Q: What does ML-r²SCAN+rVV10 with HSE06 band edges give for a film of Li(110) on calcite-structured CaCO$_3$(10$\bar{1}$4)?
A: The electron injection barrier is 1.83 eV.

Task: estimate the ML-r²SCAN+rVV10 with HSE06 band edges result for Ir(111) on CaMoO4(001) (scheelite structure).
Answer: electron injection barrier 1.01 eV

Q: What does ML-r²SCAN+rVV10 with HSE06 band edges give for a film of Ag(111) on wurtzite-structured BeO(11$\bar{2}$0)?
A: The electron injection barrier is 4.98 eV.

Task: estimate the ML-r²SCAN+rVV10 with HSE06 band edges result for a film of V(110) on Ca-terminated orthorhombic perovskite-structured CaTiO$_3$(010).
Answer: electron injection barrier 0.18 eV

Task: estimate the ML-r²SCAN+rVV10 with HSE06 band edges result for a film of Bi(0001) on orthorhombic perovskite-structured CaTiO$_3$(001).
Answer: electron injection barrier 0.67 eV

Task: estimate the ML-r²SCAN+rVV10 with HSE06 band edges result for a film of Ti(0001) on andalusite-structured Al$_2$SiO$_5$(101).
Answer: electron injection barrier 2.26 eV

Task: estimate the ML-r²SCAN+rVV10 with HSE06 band edges result for NiAl(110) on CaCO3(10−14) (calcite structure).
Answer: electron injection barrier 3.44 eV

Task: estimate the ML-r²SCAN+rVV10 with HSE06 band edges result for W(110) on LaInO3(100) (orthorhombic perovskite structure).
Answer: electron injection barrier 0.82 eV

Q: What does ML-r²SCAN+rVV10 with HSE06 band edges give for a film of Pt(111) on bixbyite-structured Y$_2$O$_3$(110)?
A: The electron injection barrier is 3.10 eV.

Q: What does ML-r²SCAN+rVV10 with HSE06 band edges give for a film of Zn(0001) on Sn-terminated orthorhombic perovskite-structured CaSnO$_3$(010)?
A: The electron injection barrier is 1.14 eV.

Q: What does ML-r²SCAN+rVV10 with HSE06 band edges give for a film of Re(0001) on β-NaFeO2-structured LiGaO$_2$(100)?
A: The electron injection barrier is 1.60 eV.

Task: estimate the ML-r²SCAN+rVV10 with HSE06 band edges result for a film of V(110) on rutile-structured SnO$_2$(110).
Answer: electron injection barrier -0.49 eV

Q: What does ML-r²SCAN+rVV10 with HSE06 band edges give for a film of Re(0001) on orthorhombic perovskite-structured CaSnO$_3$(001)?
A: The electron injection barrier is 0.50 eV.

Task: estimate the ML-r²SCAN+rVV10 with HSE06 band edges result for a film of Ag(111) on BaO-terminated cubic perovskite-structured BaZrO$_3$(001).
Answer: electron injection barrier 2.46 eV

Task: estimate the ML-r²SCAN+rVV10 with HSE06 band edges result for a film of Fe(110) on scheelite-structured BaWO$_4$(001).
Answer: electron injection barrier 1.76 eV

Q: What does ML-r²SCAN+rVV10 with HSE06 band edges give for a film of Au(001) on rock salt-structured NaCl(110)?
A: The electron injection barrier is 3.35 eV.